Estimates from a network trained on simulations for real and hypothetical materials (not calculations).

compound, space group, case, theory, remark, result
Hf2Ni/InAlAs2(001) Schottky junction, -, -, ML-r²SCAN, -, interfacial energy per unit area (γ_int) 0.04 J/m²
C14H20O2S, "P1, triclinic", -, ML-r²SCAN, without LO-TO splitting, highest phonon wavenumber at q = 0 (without LO–TO splitting) 3100 cm-1
SrSc3AlSiO9, "Pmmm, orthorhombic", point defect V_Sc, ML-r2SCAN with HSE06 band edges, further charges may be stable, charge-state transition level (0/-1) referenced to the VBM 1.25 eV
monostrontium ruthenate, "P21/m, monoclinic", -, ML-r2SCAN and HSE06, -, electronic dielectric constant 4.92
Ti3N, "P42/mnm, tetragonal", -, ML-r²SCAN, -, shear modulus μ 99 GPa
MgPd2V, "Fm-3m, cubic", (110)-oriented surface, an ML model of the study of adsorption in HSE06+D4 (starting from r2SCAN's structures), -, ΔE_H* (HSE06+D4) -0.80 eV
SnSi15S32, I-4, "(112) surface, from the bulk band edges", ML-HSE06, -, valence band maximum below the vacuum level 7.23 eV
SrGa2Se2S2, "Fddd, orthorhombic", (113)-oriented surface, ML-r2SCAN+rVV10, -, specific surface energy 0.56 J/m²
SmPt2Ca, Pnma, (110) surface, ML-LDA, -, work function Φ 3.53 eV
amorphous Sr72Ti23Ta5 oxide, -, -, ML-r²SCAN, a learned potential made the glass, εs 14.5
CoSi2(111) contact to single-layer WSe2, -, -, ML-r2SCAN+rVV10 with HSE06 band edges, this method failed a lab check, electron Schottky barrier 1.49 eV
K3NpO4(O2), "P21/c, monoclinic", -, ML-PBEsol, -, static dielectric constant κ 10.4
NbMnGe on Si(001), -, -, ML-r2SCAN with HSE06 band edges, this method failed a lab check, electron Schottky barrier 0.42 eV
"melt-quenched amorphous silver-lithium-selenium (9 at.% Ag, 4 at.% Li and 87 at.% Se)", -, -, ML-r2SCAN+rVV10, a learned potential made the glass, Young's modulus (Y) 17.9 GPa
Ti6Ni3Mo2Au5, "I4/mmm, tetragonal", -, ML-r²SCAN, -, formation enthalpy -0.37 eV/atom
orthorhombic PtSi(011)/α-BiTaO4(010) interface, -, -, ML-r2SCAN+rVV10 with HSE06 band edges, this method failed a lab check, electron Schottky barrier 1.37 eV